The numbers that follow are not calculations or measurements: all are machine-learned estimates of what the specified method would give. Some random noise has been added.

Q: What is the estimated r2SCAN segregation energy (negative when the best interface site is more stable than a site inside the semiconductor) for one H atom in an interstitial position at an interface site in the Ta/Si(001) stack (remark: an idealized interface)? A: -2.0 eV.
The defect-pair binding energy for Cd occupying one Si site next to interstitial Ti in silicon (remark: all defects neutral), according to estimated HSE06, is 2.1 eV.
The complex binding energy (sum of the two neutral formation energies minus that of the neutral pair) for the Mo_Si substitutional defect next to a vacancy on the C sublattice in 4H-SiC, according to estimated HSE06, is 3.2 eV.
The estimated r2SCAN value of the segregation energy per dopant atom for Mo at an interstitial site at the interface between Hf3Si2 and Si(001) (remark: an idealized interface) is -2.4 eV.
